| crystal | theory | remark | Schottky barrier to the conduction band [eV] |
|---|---|---|---|
| V₃Sn(110) (Pm3̄n)/ZnGa₂Se₄(100) (I4̄) contact | ML-r2SCAN+rVV10 with HSE06 band edges | this method failed a lab check | 1.2 |